formula; functional; remark; energy of formation per atom [eV atom⁻¹]
silicon yttrium oxynitride glass (Y/(Si+Y) = 0.38, N/(N+O) = 0.4); ML-DFT-r2SCAN; a learned potential made the glass; -2.47